## Tm2O2Te (Immm)
ML-r2SCAN results
clamped-ion permittivity ε∞ computed with the r2SCAN functional: 6.01

## AgIr2Y3 (P4/mmm)
ML-r2SCAN results
room-temperature resistivity: 14.0 μΩ·cm

## LaAsO4 (lanthanum arsenate) (I41/amd)
ML-r2SCAN+rVV10 results
estimated VBM–CBM gap: 4.90 eV

## amorphous Si56B27Co17
ML-r2SCAN results
remark: a learned potential made the glass
dens.: 4.54 g/cm³

## NiB/β-Ga2O3(-201) stack
ML-r2SCAN with HSE06 band edges results
remark: this method failed a lab check
n-type SBH: 0.15 eV

## Sc6TeAs2Se (Amm2)
ML-r2SCAN results
room-temperature resistivity: 94 μΩ·cm

## CaIn2O4 (calcium indate) (Fd-3m), La-for-Ca substitution, in the growth that favours it most
ML-r2SCAN with HSE06 band edges results
remark: further charges may be stable
formation energy ΔEf with the Fermi level at the center of the bandgap: -0.89 eV

## RuSnMn3Se7 (R3m)
ML-r2SCAN results
G-modulus: 23.3 GPa

## C15H14N2O4 (P-1)
ML-r2SCAN+rVV10 results
formation energy per atom: -0.21 eV per atom

## bcc chromium, indium dissolved at low concentration
ML-r2SCAN results
solution energy relative to the elemental solute: 1.23 eV

## SnRhMgLi (F-43m)
ML-r2SCAN+rVV10 results
formation energy per atom: -0.53 eV per atom

## Ge(SeO4)2 (C2/c), at 300 K
ML-r2SCAN+rVV10 results
isotopically pure lattice thermal conductivity: 3.14 W/m-K